Estimated by a model fitted to DFT

Q: What does ML-HSE06 give for Cu on Ti's site next to Na on Ti's site in rutile TiO2 (P42/mnm)?
A: The Fermi-level-dependent binding energy at the host's own trapped hole's level is 0.62 eV.